In place of calculations or measurements, all entries below give a machine-learned model's estimate of what the named method would yield. Some random noise has been added.

We report the estimated HSE06 cumulative binding energy for the dopant-decorated vacancy BAs3V in germanium (remark: all defects neutral) as about 4.6 eV.
What does estimated HSE06 give for the pairwise binding energy of the nearest-neighbour configuration of a single Ta interstitial and Te at a site normally held by Si in silicon (remark: all defects neutral)? about 0.68 eV.
The entry for a cluster of two Te and two Mg substituted next to a vacancy in Si (Fd-3m) records the estimated HSE06 cluster binding energy (isolated neutral vacancy and dopants minus the neutral cluster) as 9.2 eV.
The value we adopt for the estimated HSE06 association energy (energy released on pairing, with all species neutral) of interstitial Zn and an extra O atom between lattice sites on neighbouring sites in Ge is 0.6 eV.
Entry for the B interstitial next to the Al_Si substitutional defect in silicon: estimated HSE06 binding energy (cost of moving the two defects far apart, all species neutral) = about 2.3 eV.
With estimated HSE06, the interstitial trapping energy (energy before capture minus energy after, neutral charge states throughout) for one Co atom in an interstitial position trapped by the dopant-decorated vacancy Ga4V in germanium is about 2.14 eV.
Checked the estimated HSE06 trap binding energy (last interstitial only, all species neutral, positive if trapped) for the Pt_i defect bound to a vacancy whose nearest neighbours include one Be in Ge and got 4.0 eV.
The estimated HSE06 result for the neutral-state binding energy of the first-neighbour pair formed by substitutional O on the Ge site and Mg occupying one Ge site in germanium is 2.74 eV.
The defect binding energy (pair and separate parts all uncharged, positive means bound) for the nearest-neighbour configuration of one Nb atom in place of a host Si atom and N at an interstitial site in silicon, according to estimated HSE06, is about 2.7 eV.
Our estimated HSE06 estimate of the association energy (energy released on pairing, with all species neutral) for Cr occupying one Si site adjacent to the Fe-on-Si substitution in SiGe, ordered as zinc blende (the real alloy is random) is 0.69 eV.
Applied to the 1NN complex of a single N atom replacing Si with the Mn_i defect in silicon, estimated HSE06 gives the defect-pair binding energy (all species neutral, positive for attraction) as about 1.9 eV.
